Estimates from a network trained on simulations

With ML-RPBE, we obtain for the (100) cubic NiCoMgGe surface in F-43m, No. 216 an E_ads of OH (RPBE) of -0.97 eV. Calculations on the (131) orthorhombic SiPt3N6 surface in Cmmm, No. 65 with ML-RPBE yield an energy of hydrogen adsorption with the revised Perdew–Burke–Ernzerhof (RPBE) functional of -1.04 eV. Calculations on the (100) monoclinic Co5O6 surface in C2/m, No. 12 with ML-RPBE yield an E_ads of CH3 (RPBE) of 0.62 eV. Calculations on the (110) surface of La2SnSe in P4/mmm with an ML model of the study of adsorption in HSE06 (starting from r2SCAN+rVV10's structures) yield a hybrid-DFT (HSE06) adsorption energy for *S of -1.80 eV.